Values estimated by a neural network for possibly hypothetical materials (not first-principles results)

[ML-r²SCAN] YSc(AlO3)2 [C2]: bulk modulus B_0 = 182 GPa
[ML-r²SCAN] AuGa/AlN(10-10) interface: interfacial energy σ = 1.70 J/m²
[ML-r²SCAN] Sr7Ag11Pt2 [Immm] (remark: without LO-TO splitting): highest phonon wavenumber at q = 0 (without LO–TO splitting) = 168 cm^-1
[ML-r²SCAN+rVV10] Al1 Cl4 Ge8 H15 O8 Sb2 [#2]: formation energy = -0.86 eV per atom